Predictions of a model fitted to DFT for real and hypothetical materials (not simulated directly)

ML-r2SCAN+rVV10 shifted to the HSE06 gap gives TcAsSe2F8 (space group P2_1/c) a Abbe number of 14.9.
ML-r2SCAN shifted to the HSE06 gap gives RbKMgF4 (space group I4mm) a Abbe number of 107.
ML-r2SCAN+rVV10 shifted to the HSE06 gap predicts that CuS2Br (space group P2_1/c) has a Abbe number of 5.81.
ML-r2SCAN shifted to the HSE06 gap predicts that RbNaCrO4 (space group P6_3) has a Abbe number of 19.9.